Machine-learning estimates, not calculations

With ML-predicted r²SCAN, we obtain for migration of the Zr_B–V_B pair in cubic boron monoarsenide (BAs) (F-43m, No. 216) (zinc-blende, charge state -2) a migration barrier of 3.77 eV.

Calculations on interstitial Be (Beᵢ) diffusion in hexagonal boron nitride (BN) (P6₃/mmc, No. 194) (hexagonal, charge state 0) with surrogate r²SCAN yield a migration barrier of 0.29 eV.

Calculations on S migration by the vacancy mechanism in Ir (Fm-3m) (fcc, on Ir's site, paired with a vacancy of Ir) with ML-predicted r²SCAN yield a migration barrier of 1.68 eV.

Calculations on interstitial vanadium diffusion in trigonal lanthanum sesquioxide (La₂O₃) (P-3m1, No. 164) (hexagonal, charge state +3) with estimated HSE yield a migration barrier of 1.53 eV.